Surrogate-model predictions

crystal, theory, ideal work of separation [J m⁻²]
tetragonal AlInAs₂ (112) [zincblende (110)] on cubic PbS (110), estimated r2SCAN+rVV10, 1.04